crystal & space group & system & method & remark & result \\
\hline
Ho2Si3GeO11 & P21/c & - & ML-DFT-r2SCAN & - & average sound speed v_avg 4.0 km s⁻¹ \\
Sr4CaAu2O8 & I4/mmm & - & ML-DFT-r2SCAN & - & reflectivity below the band gap 0.12 \\
Bi2MoO6 & P-3m1 & - & ML-DFT-r2SCAN & - & atomization energy per atom 4.6 eV per atom \\
Ba4CoTaO8 & Cmmm & - & ML-r2SCAN+U & - & minimum lattice thermal conductivity 0.9 W m⁻¹ K⁻¹ \\
ZrRh2Sn2 & Pmmn & - & ML-DFT-r2SCAN & - & interband ε2 at 2 eV 18 \\
SnZr3Sb4 & R3 & - & ML-DFT-r2SCAN & - & average sound speed v_avg 2.9 km s⁻¹ \\
CeSn2AsPt2Au & Cmcm & - & ML-DFT-r2SCAN & - & energy of formation including the spin-orbit interaction -0.7 eV per atom \\
MgGa & P63/mmc & - & ML-rev-vdW-DF2 & - & net magnetic moment μ 0.00 Bohr magnetons per atom \\
Sr2Au2Al5 & P21/m & - & ML-DFT-r2SCAN & - & estimated E_gap with SO coupling 0.0 eV \\
CsLu(SO4)2 & Pnna & - & ML-r2SCAN shifted to the HSE06 gap & - & refractive index in the long-wavelength limit 1.6 \\
Cr6Pd5Ir & Immm & - & ML-DFT-r2SCAN & - & interband ε2 at 1 eV 41 \\
Zr2Sc2Ni3Ir3Pd4 & C2/m & - & ML-DFT-r2SCAN & - & atomic volume 15 Å³ per atom \\
Cr5Co6AsIr6Pd5 & Amm2 & - & ML-DFT-r2SCAN & - & C44 106 GPa \\
Ge2Te3 & C2/c & - & ML-r2SCAN shifted to the HSE06 gap & - & linear absorption coefficient (direct transitions, 589 nm) 19 per μm \\
CaYAgSnO6 & Pc & - & ML-r2SCAN+U and HSE06 & - & energy harvesting figure of merit in the optimum orientation 1.0 GPa \\
orthorhombic YSi (010) on top of tetragonal Zr2Ni (110), fit 2 & - & - & ML-r2SCAN+rVV10 & - & d_min (film–substrate) 2.6 Å \\
Ba2GeSe2S2 & P21/m & - & ML-r2SCAN+rVV10 shifted to the HSE06 gap & - & birefringence value (Δn) at λ = 589 nm 0.09 \\
Y4Bi2SbAs & P2/m & - & ML-r2SCAN+rVV10 & - & energy of formation including the spin-orbit interaction -1.3 eV per atom \\
Ca2(HPO3)F2 & Pnma & - & ML-r2SCAN+U & - & C66 33 GPa \\
TbPSe3 & Pnma & - & ML-r2SCAN+rVV10 shifted to the HSE06 gap & - & birefringence value (Δn) at λ = 589 nm 0.5 \\
HfPd7Zr2 & I4/mmm & - & ML-DFT-r2SCAN & - & estimated E_gap with SO coupling 0.0 eV \\
fergusonite NdNbO4 & - & - & ML-r2SCAN shifted to the HSE06 gap & - & Δn(λ → ∞) 0.10 \\
ZrCuNTi & P63mc & - & ML-DFT-r2SCAN & - & C12 103 GPa \\
MnCrO4 & I41/amd & - & ML-DFT-r2SCAN & - & phonon free energy Fph(1000 K) -214 meV per atom \\
Rb6Ta3Nb3Ga2Fe2O24 & C2 & - & ML-r2SCAN+U & - & energy offset ΔE to the next same-spin valence band 0.02 eV \\
AlCu7Bi24PdAu7 & C2/m & - & ML-DFT-r2SCAN & - & lowest principal unscreened plasma frequency 3.4 eV \\
Mg2ZrO4 & P-3m1 & F on O's site, in the growth that favours it most & ML-r2SCAN with HSE06 band edges & further charges may be stable & E_form at the VBM (q = -1) 6.3 eV \\
HfSn7Rh3W4 & Pmma & - & ML-DFT-r2SCAN & - & resistivity–mean free path product (ρλ) 26 ×10⁻¹⁶ Ω m² \\
SrBaMnSeO6 & P21 & - & ML-r2SCAN+U & - & d ln M/d ln V 0.1 \\
CrZr2O6 & P42/mnm & - & ML-r2SCAN+U & - & C13 154 GPa \\
BaNiB2O5 & P1 & - & ML-r2SCAN+U & - & K 56 GPa \\
Lu8In8IrRu3O28 & Cmc21 & at 300 K & ML-DFT-r2SCAN & - & κ_lat 5 W m⁻¹ K⁻¹ \\